Surrogate-model predictions

{"formula": "P-31m Ta2N(0001) on R-3m Sr3P2O8(0001)", "xc": "ML-predicted r2SCAN+rVV10", "remark": "this method failed a lab check: work of separation", "ideal work of separation [J/m²]": 0.89}
{"formula": "P-6m2 MoP(10-10) on Fm-3m Co2MnSn(100)", "xc": "ML-predicted r2SCAN+rVV10", "ideal work of separation [J/m²]": 3.98}
{"formula": "Ag(100)/ZrB₁₂(100) interface", "xc": "ML-predicted r2SCAN+rVV10", "ideal work of separation [J/m²]": 1.97}
{"formula": "NdCd(111)/Re(0001) interface", "xc": "ML-predicted r2SCAN+rVV10", "ideal work of separation [J/m²]": 3.2}
{"formula": "Ir(111) on VB(101) (CrB structure)", "xc": "ML-predicted r2SCAN+rVV10", "remark": "this method has passed no lab check, and failed one on pairs that react", "ideal work of separation [J/m²]": 4.65}
{"formula": "PtSn(101̄1)/ScSi(111) interface", "xc": "ML-predicted r2SCAN+rVV10", "ideal work of separation [J/m²]": 2.65}
{"formula": "MnPt(101)/Nb₂O₅(100) interface", "xc": "ML-predicted r2SCAN+rVV10", "remark": "this method failed a lab check: work of separation", "ideal work of separation [J/m²]": 1.4}
{"formula": "TiO2-terminated SrTiO₃(001)–Ga(010) interface", "xc": "ML-predicted r2SCAN+rVV10", "remark": "this method failed a lab check: a work of adhesion's change between two substrates", "ideal work of separation [J/m²]": 0.78}
{"formula": "ferroelectric orthorhombic HfO₂(100)/wurtzite CuI(112̄0) interface", "xc": "ML-predicted r2SCAN+rVV10", "ideal work of separation [J/m²]": 0.36}
{"formula": "Ag(100)/CuAlSe₂(110) interface", "xc": "ML-predicted r2SCAN+rVV10", "remark": "this method failed a lab check: work of separation", "ideal work of separation [J/m²]": 0.9}
{"formula": "Bi₂Ru₂O₇(111)/FeRh(111) interface", "xc": "ML-predicted r2SCAN+rVV10", "ideal work of separation [J/m²]": 2.99}
{"formula": "MoSi₂(001)/La₂BiO₂(103) interface", "xc": "ML-predicted r2SCAN+rVV10", "ideal work of separation [J/m²]": 1.51}
{"formula": "I4/mmm La2BiO2(103) on I4/mcm CsN3(112)", "xc": "ML-predicted r2SCAN+rVV10", "remark": "this method failed a lab check: work of separation", "ideal work of separation [J/m²]": 0.75}
{"formula": "PbTe(111)/SiC₂N₄(111) interface", "xc": "ML-predicted r2SCAN+rVV10", "ideal work of separation [J/m²]": 0.72}
{"formula": "Nb₅Si₃(110)/Ti(0001) interface", "xc": "ML-predicted r2SCAN+rVV10", "ideal work of separation [J/m²]": 4.88}
{"formula": "FeAl₆(001)/CrO₂(110) interface", "xc": "ML-predicted r2SCAN+rVV10", "ideal work of separation [J/m²]": 3}
{"formula": "Pt3Sn(111) on Mo2N(101) (anti-anatase structure)", "xc": "ML-predicted r2SCAN+rVV10", "remark": "this method has passed no lab check, and failed one on pairs that react", "ideal work of separation [J/m²]": 3.12}
{"formula": "TmAu(110)/CoGa(111) interface", "xc": "ML-predicted r2SCAN+rVV10", "ideal work of separation [J/m²]": 3.33}
{"formula": "Fm-3m Ag(111) on P63/mmc CuAlO2(11-20)", "xc": "ML-predicted r2SCAN+rVV10", "remark": "this method failed a lab check: work of separation", "ideal work of separation [J/m²]": 1.04}
{"formula": "B-terminated AlB₂(0001)–Sr(001) interface", "xc": "ML-predicted r2SCAN+rVV10", "remark": "this method has passed no lab check, and failed one on pairs that react", "ideal work of separation [J/m²]": 2.42}
{"formula": "Fm-3m Ni(111) on I4/mmm Ba2SnO4(001)", "xc": "ML-predicted r2SCAN+rVV10", "remark": "this method failed a lab check: work of separation", "ideal work of separation [J/m²]": 0.56}
{"formula": "Cmcm TiSi2(021) on P63/mmc AuSn(0001)", "xc": "ML-predicted r2SCAN+rVV10", "ideal work of separation [J/m²]": 2.47}
{"formula": "PdHg(110)/NdCuS₂(001) interface", "xc": "ML-predicted r2SCAN+rVV10", "remark": "this method failed a lab check: work of separation", "ideal work of separation [J/m²]": 0.98}
{"formula": "ferroelectric orthorhombic HfO₂(110)/SrZrN₂(101̄4) interface", "xc": "ML-predicted r2SCAN+rVV10", "ideal work of separation [J/m²]": 2}